Machine-learning estimates, not calculations

orthorhombic SrRuO3(010) deposited on hexagonal Re(10-11) was studied in ML-predicted r2SCAN+rVV10, where its work of separation per unit area equals 4.4 J/m2.